A fitted model's guesses for real and hypothetical materials (not calculations)

1. Y2HfSe5 (Pnma): ML-r²SCAN estimated least direct gap 1.25 eV
2. C15H15Br3O5Se (P-1): ML-r²SCAN+rVV10 estimated least direct gap 2.99 eV
3. PdRaS2 (Cmcm, No. 63): ML-r²SCAN+U estimated least direct gap 0.67 eV
4. Mo2Cu2NaO10H3 (C2/m, No. 12): ML-HSE estimated least direct gap 4.15 eV
5. Cu2B2O5 (P2/c, No. 13): ML-r²SCAN estimated least direct gap 1.35 eV
6. NbCrO4 (I41md, No. 109): ML-r²SCAN+U estimated least direct gap 2.29 eV
7. C14F16AlOS2 (P-1, No. 2): ML-r²SCAN+rVV10 estimated least direct gap 1.29 eV
8. Cr2Cu3O6 (C2/m, No. 12): ML-r²SCAN+U estimated least direct gap 1.37 eV
9. PaBr3Cl (Cmcm, No. 63): ML-r²SCAN+rVV10 estimated least direct gap 0.89 eV
10. KMn3CrCuF12 (C2/c): ML-r²SCAN+U estimated least direct gap 0.96 eV
11. Ni2ScO4 (I41/a): ML-r²SCAN estimated least direct gap 0.51 eV
12. Cd3Hf2Na3F17 (P63/m, No. 176): ML-HSE estimated least direct gap 7.20 eV